# Values estimated by a neural network for known or invented materials (not simulated directly)

tetragonal O4PbSr3 in I4/mmm by ML-r2SCAN => ε_∞ (r2SCAN) 4.9
triclinic V2ZnH14C6N2O6 in P-1 by ML-r2SCAN => ε_∞ (r2SCAN) 2.8
grossite CA2 by ML-r2SCAN => low-frequency dielectric constant 8
orthorhombic AsLa2Na3OP2 in Amm2 by ML-r²SCAN+rVV10 => E_form -1.5 eV atom⁻¹
hexagonal chromium dinitride in P6_3/mmc by ML-r²SCAN, quasi-harmonic to first order => average linear CTE at room temperature (r2SCAN) 4 ×10⁻⁶ K⁻¹
GaSb0.875P0.125–In0.75Ga0.25As0.3125P0.6875 heterointerface (substrate: In0.5625Ga0.4375As(110)) by ML-HSE06 with spin–orbit coupling (remark: this method failed a lab check) => conduction band discontinuity ΔE_c (positive if higher in In0.75Ga0.25As0.3125P0.6875) -0.5 eV
Ca3Mg2Se4S6 in Pmn21 by ML-r²SCAN+rVV10 => shear modulus μ 24 GPa
tetragonal AgInMg2Se4 in I-42m, Al(Mg) by ML-DD-RSH-CAM (remark: further charges may be stable) => (+/0) defect level above the top of the valence band 2.9 eV
orthorhombic AlBO4Zn in Cmce by ML-GW (G₀W₀@r²SCAN) => predicted E_g 6.8 eV
cubic Al2Mg3O12Si3 in Ia-3d, Ti(Al) by ML-DD-RSH-CAM (remark: further charges may be stable) => (+/0) defect level above the top of the valence band 5.3 eV
tetragonal Hf4N4Ta(001) in I4/m by ML-r2SCAN => workfunction 2.9 eV
two-layer Mn2SbTe2 slab by ML-r²SCAN+rVV10 (remark: this method failed a lab check) => work of adhesion 0.44 J m⁻²
orthorhombic AlMnOS5SiZn in P2_12_12_1 by ML-r²SCAN+U (remark: without LO-TO splitting) => highest phonon wavenumber at q = 0 (without LO–TO splitting) 762 cm⁻¹
cubic ordered Cd0.75Mg0.25Se in P-43m, Se(Mg), in the growth that favours it most by ML-r²SCAN+rVV10 with HSE06 band edges (remark: further charges may be stable) => energy of defect formation with the Fermi level at the gap centre 1.6 eV
AgMg(110)/LaAlO3(11−20) interface by ML-r²SCAN+rVV10 with HSE06 band edges => n-type barrier height 1.1 eV
amorphous Ga–Mg–Se (14 at.% Ga, 11 at.% Mg and 75 at.% Se) by ML-r²SCAN+rVV10 (remark: a learned potential made the glass) => Young's modulus 22 GPa